Predictions of a model fitted to DFT for materials that may not exist (not calculations):

germanium carbide (F-43m) was studied in ML-r2SCAN, where its maximum harvesting FOM (e_31,f)²/(ε_0ε_r) equals 0.04 GPa. Within ML-HSE06, GeV2F12 (R-3) is found to have an optical refractive index of 1.593. non-crystalline Ge0.53Te0.28Se0.19 was studied in ML-r²SCAN+rVV10 (remark: a learned potential made the glass), where its mean bond length equals 2.607 angstrom. Within ML-r2SCAN, LaNiSnGe2 (I-4m2) is found to have an optical reflectivity R at 550 nm of 55.6 %. Within ML-r²SCAN with HSE06 band edges, N on Li's site in LiFe2N2 (P-4m2) (in the growth that favours it most) (remark: further charges may be stable) is found to have an E_form at the VBM (q = +2) of 2.36 eV. Ta5Au4P4 (I4/m) was studied in ML-r2SCAN, where its ρ_0λ along the best axis equals 19.8 ×10⁻¹⁶ Ω m². K2MgHg3Bi2Se8 (Fddd) was studied in ML-r²SCAN+SOC, where its r²SCAN bandgap including SOC equals 1.14 eV. IrPt3As2 (C2/m) was studied in ML-r2SCAN, where its √⟨v_F²⟩ equals 4.88 ×10⁵ m/s.